# Learned estimates of DFT results for known or invented materials (not simulated directly)

rhombohedral YOF(0001) with a tetragonal NbPd3(001) overlayer, lattice match 2
functional: ML-r2SCAN+rVV10 with HSE06 band edges
remark: this method failed a lab check
barrier height ΦBn: 2.14 eV

tetragonal KN3(112) with a bcc Nb(110) overlayer
functional: ML-r2SCAN+rVV10 with HSE06 band edges
remark: this method failed a lab check
barrier height ΦBn: 1.81 eV

hexagonal MgTe(10-10) with a fcc Pt(111) overlayer, lattice match 3
functional: ML-r2SCAN+rVV10 with HSE06 band edges
remark: this method failed a lab check
barrier height ΦBn: 1.87 eV

Fm-3m TiC(100) on R-3m Al4C3(0001)
functional: ML-r2SCAN+rVV10 with HSE06 band edges
remark: this method failed a lab check
barrier height ΦBn: 1.24 eV

tetragonal SnO2(110) with a hexagonal Nb2GaC(0001) overlayer, lattice match 2
functional: ML-r2SCAN+rVV10 with HSE06 band edges
remark: this method failed a lab check
barrier height ΦBn: -0.45 eV

trigonal CaMg2As2(10-11) with a hexagonal Ti(10-10) overlayer
functional: ML-r2SCAN+rVV10 with HSE06 band edges
remark: this method failed a lab check
barrier height ΦBn: 0.41 eV

Pm-3m Ti3AlN(110) on I4/mmm Li2CN2(213)
functional: ML-r2SCAN+rVV10 with HSE06 band edges
remark: this method failed a lab check
barrier height ΦBn: 1.51 eV

β-ZrMo2O8(001) with a cubic LaRh2(110) overlayer
functional: ML-r2SCAN+rVV10 with HSE06 band edges
remark: this method failed a lab check
barrier height ΦBn: 0.45 eV

cubic GaN(110) with an orthorhombic Ti9Se2(010) overlayer
functional: ML-r2SCAN+rVV10 with HSE06 band edges
remark: this method failed a lab check
barrier height ΦBn: 0.66 eV

rhombohedral BaSnF6(10-10) with an α-Al(100) overlayer
functional: ML-r2SCAN+rVV10 with HSE06 band edges
remark: this method failed a lab check
barrier height ΦBn: 0.58 eV

P4/mbm Hf3Ge2(110) on R3m InGaZnO4(11-20)
functional: ML-r2SCAN+rVV10 with HSE06 band edges
remark: this method failed a lab check
barrier height ΦBn: -0.15 eV

Pa-3 CuS2(100) on Pnnm PtO2(110)
functional: ML-r2SCAN+rVV10 with HSE06 band edges
remark: this method failed a lab check
barrier height ΦBn: 0.85 eV

hexagonal InN(11-20) with an orthorhombic PtGe2(110) overlayer
functional: ML-r2SCAN+rVV10 with HSE06 band edges
remark: this method failed a lab check
barrier height ΦBn: -0.77 eV

orthorhombic RuSb2(101) with a cubic ScSb(100) overlayer
functional: ML-r2SCAN+rVV10 with HSE06 band edges
remark: this method failed a lab check
barrier height ΦBn: 0.26 eV

trigonal MgI2(0001) with a bcc K(100) overlayer
functional: ML-r2SCAN+rVV10 with HSE06 band edges
remark: this method failed a lab check
barrier height ΦBn: 0.04 eV

rock-salt MgO(100) with a cubic V3Ge(111) overlayer
functional: ML-r2SCAN+rVV10 with HSE06 band edges
remark: this method failed a lab check
barrier height ΦBn: 2.31 eV

orthorhombic Na3NpO6H2(010) with a cubic MgPd(110) overlayer
functional: ML-r2SCAN+rVV10 with HSE06 band edges
remark: this method failed a lab check
barrier height ΦBn: 0.67 eV

P4/mbm Nb3B2(110) on R-3m Bi2Te3(0001)
functional: ML-r2SCAN+rVV10 with HSE06 band edges
remark: this method failed a lab check
barrier height ΦBn: -0.56 eV

tetragonal ThOTe(001) with an orthorhombic TiSi(110) overlayer
functional: ML-r2SCAN+rVV10 with HSE06 band edges
remark: this method failed a lab check
barrier height ΦBn: -0.24 eV

orthorhombic AgCuS(100) with a tetragonal Hf2Ge(101) overlayer
functional: ML-r2SCAN+rVV10 with HSE06 band edges
remark: this method failed a lab check
barrier height ΦBn: 0.46 eV

cubic KBr(100) with a fcc Cu(100) overlayer
functional: ML-r2SCAN+rVV10 with HSE06 band edges
remark: this method failed a lab check
barrier height ΦBn: 1.94 eV

SiC(110) [F-43m] with a β-Mo2N(100) overlayer
functional: ML-r2SCAN+rVV10 with HSE06 band edges
remark: this method failed a lab check
barrier height ΦBn: 0.67 eV

cubic ZnS(110) with a cubic ScPt(110) overlayer
functional: ML-r2SCAN+rVV10 with HSE06 band edges
remark: this method failed a lab check
barrier height ΦBn: 1.11 eV

4H SiC(11-20) with a cubic AuZn(110) overlayer
functional: ML-r2SCAN+rVV10 with HSE06 band edges
remark: this method failed a lab check
barrier height ΦBn: 1.78 eV

cubic SrSe(100) with a cubic LuS(100) overlayer
functional: ML-r2SCAN+rVV10 with HSE06 band edges
remark: this method failed a lab check
barrier height ΦBn: 0.13 eV

Pm-3n Mo3Ga(110) on Fm-3m SnF3(100)
functional: ML-r2SCAN+rVV10 with HSE06 band edges
remark: this method failed a lab check
barrier height ΦBn: 1.11 eV

rhombohedral AlF3(11-20) with a monoclinic CuAl(11-2) overlayer
functional: ML-r2SCAN+rVV10 with HSE06 band edges
remark: this method failed a lab check
barrier height ΦBn: 2.54 eV

corundum-type Mg4Nb2O9(0001) with a cubic Ir(100) overlayer
functional: ML-r2SCAN+rVV10 with HSE06 band edges
remark: this method failed a lab check
barrier height ΦBn: 2.50 eV

Pm-3m CuAu3(110) on P-3m1 Rb2PtC2(10-10)
functional: ML-r2SCAN+rVV10 with HSE06 band edges
remark: this method failed a lab check
barrier height ΦBn: 0.92 eV

L-Mg2NF(001) with a TiSi2(010) [Cmcm] overlayer
functional: ML-r2SCAN+rVV10 with HSE06 band edges
remark: this method failed a lab check
barrier height ΦBn: 1.08 eV

P4/mmm MnPt(110) on Pnma CaTiO3(001)
functional: ML-r2SCAN+rVV10 with HSE06 band edges
remark: this method failed a lab check
barrier height ΦBn: 0.35 eV

rhombohedral ZnPtF6(01-12) with a fcc Pd(100) overlayer
functional: ML-r2SCAN+rVV10 with HSE06 band edges
remark: this method failed a lab check
barrier height ΦBn: 0.74 eV